Crystal; Symmetry; Functional; Remark; Result
amorphous Si11Se76S13; -; ML-r²SCAN+rVV10; a learned potential made the glass; formation energy E_f -0.08 eV atom⁻¹
tetragonal MgF2(101)/Zn3Sb2(0001) (P-3m1) junction, lattice match 3; -; ML-r²SCAN+rVV10; this method failed a lab check; ideal work of separation (W_sep) 0.33 J/m²
ThNbAg3PdS7; P2_1/m; ML-r²SCAN; -; estimated band gap E_g 0.00 eV
PdGa/6H-SiC(000-1) interface; -; ML-r²SCAN with HSE06 band edges; this method failed a lab check; n-SBH 1.60 eV
β-AlGa0.75In0.25O3/β-Al0.25In0.25Ga1.5O3 heterostructure on β-Al0.25In0.5Ga1.25O3(001); -; an ML model of a dielectric-dependent hybrid with spin–orbit coupling; this method failed a lab check; hole barrier from β-AlIn0.25Ga0.75O3 into β-Al0.25In0.25Ga1.5O3 -0.13 eV
MgTiO3; P2_1/c; ML-r²SCANh; -; electronic contribution to the dielectric constant 4.21
double-layer AuSe; -; ML-r²SCAN+rVV10; this method failed a lab check; work of adhesion (W_ad) 0.400 J/m²
RbSnSr2Ir6Ge6; P4mm; ML-r²SCAN+rVV10; -; ΔH_f -0.54 eV atom⁻¹